compound, symmetry, system, theory, remark, result
TiV2O7(1 0 0) surface, Pa-3, -, ML-DFT-r2SCAN, -, surface energy σ 0.53 J/m^2
AlGe2AsO8, Immm, -, ML-DFT-r2SCAN, -, E_f -1.94 eV per atom
Ge2Sb2Te5(0001) (P-3m1)/TlBiTe2(0001) (R-3m) stack, -, -, ML-r2SCAN+rVV10 with HSE06 band edges, -, ΔEv (film relative to the substrate) -0.25 eV
"Ir-Si-Fe amorphous alloy (35 at.% Si and 6 at.% Fe, balance Ir)", -, -, ML-DFT-r2SCAN, a learned potential made the glass, density 13.81 g/cm^3
CuZn2GaTe4, I-42m, Be on Zn's site, "an ML model of the study of a defect (r2SCAN, against HSE06's band edges)", further charges may be stable, E_f(defect) at EF = (EV + EC)/2 for the most favorable chemical potentials 0.03 eV
SrSO4, I4_1/a, -, ML-DFT-r2SCAN, -, hole effective mass 6.5 m_0
Co2VSi, I4/mmm, -, ML-DFT-r2SCAN, -, electrical resistivity at 300 K 48 micro-ohm cm
amorphous Al36Si28Se36, -, -, ML-r2SCAN+rVV10, a learned potential made the glass, density 3.51 g/cm^3
CaGa2As2(11-20) (R-3m) contacted by PtCoO2(0001) (R-3m), -, -, ML-r2SCAN+rVV10 with HSE06 band edges, this method failed a lab check, Ec − EF at the interface 0.74 eV
Ba2Y2O5, C2/m, -, ML-DFT-r2SCAN, -, electronic part of the relative permittivity at the r²SCAN level 3.86
CuPd(110) on LiTaO3(10−10) (lithium niobate structure), -, -, ML-r2SCAN+rVV10 with HSE06 band edges, -, Ec − EF at the interface 1.85 eV
KSb0.5Nb0.5O3/BaSn0.25Hf0.75O3 heterojunction on YInO3(001), -, -, an ML model of a dielectric-dependent hybrid with spin–orbit coupling, this method failed a lab check, ΔEv (first layer relative to the second layer) 0.03 eV
"a-SiNbON (24 at.% Si, 9.8 at.% Nb, 53.6 at.% O and 12.6 at.% N)", -, -, ML-r2SCAN+rVV10, a learned potential made the glass, density 3.12 g/cm^3
NaLi7Cu8O8, C222, -, ML-r2SCAN+rVV10, -, E_f -1.26 eV per atom
LiLuTeS, R3m, -, ML-DFT-HSE06, -, estimated band gap 1.72 eV
"amorphous strontium silicon titanium oxide (Si/(Sr+Si+Ti) = 0.42, Ti/(Sr+Si+Ti) = 0.1)", -, -, ML-DFT-r2SCAN, a learned potential made the glass, estimated Eg including tail states 3.64 eV